Neural-network predictions

| Compound | Space group | Theory | Remark | Highest Γ-point phonon frequency [1/cm] |
|---|---|---|---|---|
| Sm3Nb2Al6 | I4/mmm | ML-r²SCAN | without LO-TO splitting | 348 |
| Sr2MnS3 | Pmn21 | ML-r²SCAN | without LO-TO splitting | 323 |
| Na10Mg4Si4O17 | P-43m | ML-r²SCAN | without LO-TO splitting | 991 |
| coffinite (USiO4) | - | ML-r²SCAN+U | without LO-TO splitting | 956 |
| Ba2MgNi2 | P4/mbm | ML-r²SCAN | without LO-TO splitting | 238 |
| Rb4Li2Ni6Te3O18 | C2/m | ML-r²SCAN | without LO-TO splitting | 701 |
| BiScS3 | P21/m | ML-r²SCAN | without LO-TO splitting | 341 |
| Y6Cd3Se10S2 | R-3 | ML-r²SCAN | without LO-TO splitting | 281 |
| LiLa2VO6 | C2 | ML-r²SCAN | without LO-TO splitting | 845 |
| RbTeF5 | Cc | ML-r²SCAN | without LO-TO splitting | 603 |
| In2Ga4O9 | P63/mcm | ML-r²SCAN | without LO-TO splitting | 742 |
| Cs3RbCu2SiC3O12 | P-4 | ML-r²SCAN | without LO-TO splitting | 1555 |
| PbCu2SeS2 | Cmc21 | ML-r²SCAN | without LO-TO splitting | 303 |
| AgHPtF6 | C2/c | ML-r²SCAN+U | without LO-TO splitting | 1693 |
| RaLuInO4 | P1 | ML-r²SCAN | without LO-TO splitting | 634 |
| Mg3PCl3 | P-3m1 | ML-r²SCAN+rVV10 | without LO-TO splitting | 421 |